# Output of a DFT surrogate for real and hypothetical materials (not calculations)

formula & space group & theory & result \\
\hline
RuTaSi & No. 63 & ML-PBEsol & phonon-limited resistivity at 300 K 63 μΩ cm \\
Na$_{4}$Rb$_{3}$LiH$_{8}$ & R$\bar{3}$m, rhombohedral & ML-r2SCAN+rVV10 & formation energy -0.3 eV/atom \\
ZnRhO$_2$Cl & No. 99 & ML-r2SCAN+D4 & shear modulus 33 GPa \\
Pt$_3$Sm$_3$Ca$_2$ (21$\bar{3}$2) surface & No. 193 & ML-r2SCAN & work function 2.9 eV \\